These calculated values have been blurred a little, so none is exact

| Formula | System | Method | E(+2/0) - E_VBM [eV] |
|---|---|---|---|
| m-hafnium oxide | fluorine–hydrogen defect pair (F_O–H_i) | approximate HSE06 | 3.76 |